ML-hybrid DFT (HSE06) gives hexagonal La5Sn3S (P63/mcm) a predicted bandgap energy of 0.0 eV.
ML-hybrid DFT (HSE06) gives Sr3MgIr2O9 (P-3m1) a predicted bandgap energy of 0.0 eV.
ML-hybrid DFT (HSE06) predicts that orthorhombic Mg2CrO2(BO3) (Pbam) has a predicted bandgap energy of 4.9 eV.
ML-hybrid DFT (HSE06) predicts that hexagonal RaB4W3O16 (P63/m) has a predicted bandgap energy of 4.7 eV.
ML-hybrid DFT (HSE06) gives C8H14N4S (P-1) a predicted bandgap energy of 4.0 eV.
ML-hybrid DFT (HSE06) predicts that In2SbS (P4/mmm) has a predicted bandgap energy of 0.0 eV.
ML-hybrid DFT (HSE06) predicts that monoclinic SrO2Sb2 (C2/m) has a predicted bandgap energy of 0.0 eV.
ML-hybrid DFT (HSE06) predicts that ZnCr3O4 (Pm-3m) has a predicted bandgap energy of 0.1 eV.
ML-hybrid DFT (HSE06) gives TiV3Te4As4 (C2/m) a predicted bandgap energy of 0.0 eV.
ML-hybrid DFT (HSE06) gives RaSi (P212121) a predicted bandgap energy of 0.1 eV.
ML-hybrid DFT (HSE06) predicts that rhombohedral HgHfO3 (R-3c) has a predicted bandgap energy of 2.8 eV.
ML-hybrid DFT (HSE06) gives orthorhombic Rb2LaF5 (Cmcm) a predicted bandgap energy of 8.1 eV.
ML-hybrid DFT (HSE06) gives rhombohedral Ca2NbWO6 (R3) a predicted bandgap energy of 1.3 eV.
ML-evGW0 predicts that triclinic Mg5ZrSb2Ir2O16 (P-1) has a predicted bandgap energy of 1.9 eV.
ML-hybrid DFT (HSE06) gives monoclinic ordered AgFeTe0.5Se1.5 (C2) a predicted bandgap energy of 1.3 eV.
ML-hybrid DFT (HSE06) predicts that Cd(NH2)I (Pmma) has a predicted bandgap energy of 3.4 eV.
ML-hybrid DFT (HSE06) gives monoclinic NaRb2PaTe4 (P2/m) a predicted bandgap energy of 1.5 eV.
an ML model of an optimally tuned hybrid predicts that monoclinic HgInSi2O6 (C2/c) has a predicted bandgap energy of 4.0 eV.
ML-hybrid DFT (HSE06) gives cubic ZrTe8W3 (Im-3) a predicted bandgap energy of 0.3 eV.
ML-hybrid DFT (HSE06) predicts that orthorhombic TlSrF5 (P212121) has a predicted bandgap energy of 4.7 eV.
ML-hybrid DFT (HSE06) gives trigonal CaCdTe2 (P3m1) a predicted bandgap energy of 2.0 eV.
ML-hybrid DFT (HSE06) gives rhombohedral Te4O9 (R-3) a predicted bandgap energy of 3.7 eV.
ML-DD-r2SCANH with spin-orbit coupling predicts that Li3CuP4O12 (P1) has a predicted bandgap energy of 6.9 eV.
ML-HSE06 with spin-orbit coupling predicts that Gd4Cd3Sn3Os2Pt6 (R3m) has a predicted bandgap energy of 0.0 eV.
ML-hybrid DFT (HSE06) gives Cs4Rb2Ti2O7 (P21/c) a predicted bandgap energy of 4.9 eV.
ML-hybrid DFT (HSE06) predicts that monoclinic Bi3As2I3O15 (C2/c) has a predicted bandgap energy of 4.2 eV.
ML-hybrid DFT (HSE06) gives orthorhombic Li2CuPO4 (Cmcm) a predicted bandgap energy of 4.0 eV.
ML-GW (G0W0 from r2SCAN) predicts that NiPtS2 (R-3) has a predicted bandgap energy of 0.7 eV.
ML-hybrid DFT (HSE06) predicts that Mg4Ti5Cd6O20 (P21/c) has a predicted bandgap energy of 3.8 eV.
ML-hybrid DFT (HSE06) gives Ce4Zr7MoC8N4 (C2/m) a predicted bandgap energy of 0.0 eV.
ML-hybrid DFT (HSE06) predicts that cubic ZrTeZnAl (F-43m) has a predicted bandgap energy of 0.0 eV.
ML-hybrid DFT (HSE06) gives orthorhombic K8Mg3NiO8 (Pmmn) a predicted bandgap energy of 3.3 eV.